{"formula": "HfW₃Cl₁₀", "sg": "#12", "case": "tellurium on the chlorine site", "xc": "an ML model of the study of a defect (r2SCAN+rVV10, against HSE06's band edges)", "remark": "further charges may be stable", "mid-gap defect formation energy in the most favourable chemical-potential limit [eV]": 1.0}
{"formula": "amorphous La0.6Zn0.4S1.3 on 4H-SiC", "xc": "ML-r2SCAN with hybrid band edges", "remark": "a learned potential made the glass; this method failed a lab check", "CBO (insulator relative to the semiconductor) [eV]": 0.2}